Estimates, from a fitted model

For each compound: ML-estimated Debye temperature Θ_D [K]; ML-estimated linear expansion coefficient [10⁻⁶/K]; ML-estimated Young's modulus [gigapascals]
Mg0.97Pb0.03: 361, 25, 48.2
Sr2AlGe3: 277, 15, 79
Sr2SmTa3S11: 249, 12, 66
YbHo2Tl2Rh3: 187, 12, 88
Cs2Na2Bi10O17: 197, 18, 49.0
Co2Ir3: 398, 9, 392
SrSnTe3: 159, 18, 33.3
Pb0.4Sn0.4Ga0.03Sb0.17Te: 169, 20, 54